amorphous HfO2 covered by largely disordered Y3Mo by ML-DFT-r2SCAN (remark: a learned potential made the glass) => unrelaxed Wad 4.11 J/m2
Ti3W on amorphous HfO2 with 7 O/nm² between them by ML-DFT-r2SCAN (remark: a learned potential made the glass) => unrelaxed Wad 3.36 J/m2
amorphous HfO2 covered by crystalline Hf3RuC4, with 2 O/nm² at the interface by ML-DFT-r2SCAN (remark: a learned potential made the glass) => unrelaxed Wad 3.66 J/m2
largely disordered AgOs on amorphous Al2O3 by ML-DFT-r2SCAN (remark: a learned potential made the glass) => unrelaxed Wad 0.93 J/m2
crystalline Ir3Os on amorphous HfO2 by ML-DFT-r2SCAN (remark: a learned potential made the glass) => unrelaxed Wad 1.49 J/m2
amorphous ZrO2 covered by largely disordered MgNi by ML-DFT-r2SCAN (remark: a learned potential made the glass) => unrelaxed Wad 3.20 J/m2
amorphous HfO2 covered by W3Os by ML-DFT-r2SCAN (remark: a learned potential made the glass) => unrelaxed Wad 3.04 J/m2
amorphous HfO2 covered by crystalline NbTaC2 by ML-DFT-r2SCAN (remark: a learned potential made the glass) => unrelaxed Wad 1.80 J/m2